Values estimated by a neural network for materials that may not exist.

Calculations on K2AcBiTe4 (P2/m) with ML-hybrid DFT (HSE06) yield an estimated bandgap energy of 2.09 eV.
With ML-hybrid DFT (HSE06), we obtain for Hf7CO16 (Fmmm, #69) an estimated bandgap energy of 5.22 eV.
With ML-hybrid DFT (HSE06), we obtain for (C2H10N2)(C4H2O4) (P-1) an estimated bandgap energy of 5.41 eV.
Calculations on Zn7CrHf8H48 (C2/m) with ML-PBE0 yield an estimated bandgap energy of 1.61 eV.
Calculations on Rb2Li2PbO4 (C2/m, #12) with an ML model of an optimally tuned hybrid with spin-orbit coupling yield an estimated bandgap energy of 3.79 eV.
With ML-DD-RSH-CAM with spin-orbit coupling, we obtain for Sr6Ge3Te2Se3S4 (P-1, #2) an estimated bandgap energy of 1.79 eV.
Calculations on CsCu2Y3Se6 (C2/m, #12) with ML-hybrid DFT (HSE06) yield an estimated bandgap energy of 1.85 eV.
Calculations on Sn12H18F4N2SeZn (P-1, #2) with ML-hybrid DFT (HSE06) yield an estimated bandgap energy of 2.08 eV.
Calculations on AgSc5Se8 (C2/m, #12) with ML-G0W0 with spin-orbit coupling yield an estimated bandgap energy of 1.64 eV.
Calculations on Tl3NpPu2Se6 (C2/m, #12) with ML-hybrid DFT (HSE06) yield an estimated bandgap energy of 1.67 eV.
Calculations on K2Se5 (P212121, #19) with ML-G0W0 with spin-orbit coupling yield an estimated bandgap energy of 2.03 eV.
With ML-hybrid DFT (HSE06), we obtain for Mg16Cr7PN24 (Pm, #6) an estimated bandgap energy of 1.11 eV.